Estimates, from a fitted model

# ML-estimated Debye temperature Θ_D [K]; ML-estimated highest zone-centre phonon frequency [cm⁻¹]
MnGeCu2: 260 205
mercury(II) arsenide (space group P-3m1): 130 200
Mo2P3: 570 503
Ir0.9Sb0.756Bi0.084Se: 290 252
Ag2Sn: 190 152
SmGe2Ir2 (space group P4/nmm): 240 278
Tb0.08Pr0.92Ru4P12: 550 498
AgHPd: 240 668
SrFe11As3P3: 380 410
SrAl0.89Ga0.11Ge: 260 370
P2Cu2Rh: 320 425
Ti0.04Nb0.96: 270 230
SrGa0.75Al0.25Ge: 270 321
Eu2Ru2S7 (space group Fd-3m): 300 396
SrBi2: 150 118
CeFe2Si2C: 470 630
Ba0.92V4Si1.45Bi10.55 (space group Im-3): 150 306
Al2Ag15S15: 180 446
Rb4IrO4: 190 650
YSb2: 240 175
CdSnSb2: 200 190
ZrB2Ru3: 470 606
AuPRh: 250 368
ScTi3: 390 247